Estimates, from a fitted model

For each compound: ML-estimated bulk modulus [GPa]; ML-estimated thermal conductivity [W/(m K)]; ML-estimated volume per atom [Å³]; ML-estimated θ_D [K]; ML-estimated hardness H [gigapascals]
SrH10N2Cl4O: 21.3, 0.99, 12.73, 289, 0.72
Ti0.9Mn2.1N2: 159, 13.2, 10.45, 547, 10
Sr2NiTe2Cu2O2: 59, 1.55, 18.42, 201, 3.3
Fe3Sb3.5Te3.5: 78, 3.97, 21.6, 330, 4.2
ErCr4Si8: 155, 6.7, 13.45, 658, 11
Ca6FeSeN7: 83, 2.93, 15.76, 433, 5.8
Cu2IrO4: 176, 6.0, 10.95, 324, 6.9
La1.2Pr0.8B3: 102, 19.3, 16.06, 414, 9
Ti2.01NiH0.1O4.43F1.9 (space group Pnma, no. 62): 132, 2.62, 10.92, 544, 7.2
FeGa5O9: 199, 7.5, 10.54, 566, 10
CrS2C2N2: 18.4, 4.01, 18.03, 263, 2.9
BaPr2Nd2In2O10: 135, 1.79, 15.12, 385, 7.3
KCdZn1.9Mg0.1F7: 65, 2.03, 13.67, 333, 2.2
EuAl6: 62, 14.0, 20.6, 384, 3.7
As8Cr2Gd2Mn3: 82, 3.57, 18.28, 294, 4.4
Na(FeBi3)4: 58, 2.46, 25.7, 152, 1.8
KNaMgC2O6: 57, 2.34, 11.60, 476, 3.0
Fe0.95Ru0.0022Mn0.0427Mg0.005CO3: 118, 4.19, 9.91, 506, 3.4
TiHgSe3: 39.0, 0.64, 23.9, 176, 1.4
Sr2FeOsO6 (space group P21/c): 157, 3.64, 12.25, 412, 10
Te0.4S0.6: 15.8, 1.60, 27.0, 170, 0.9
Hf3Si0.8Sn0.2C2: 189, 26.2, 14.54, 440, 6.1
As4H4NClO6: 25.0, 1.42, 13.14, 270, 1.6
RbInTe2 (space group I4/mcm, no. 140): 17.6, 0.91, 36.3, 142, 0.9
Ir2C: 325, 27.8, 11.92, 336, 12
KAsH4NO3Cl: 18.8, 0.96, 13.14, 266, 0.78
CsAsO2N2H4: 18.6, 1.18, 13.29, 245, 1.2
CoPd2O4: 187, 10.6, 10.97, 373, 8.0
K1.57MgAg0.43C2O6: 59, 1.84, 12.65, 411, 3.0
Na3SiBr3O11: 33.5, 1.28, 14.48, 327, 2.6
ClO (space group Fdd2): 6.5, 2.06, 21.3, 148, 0.63
CaSb: 42.0, 2.09, 31.5, 248, 2.2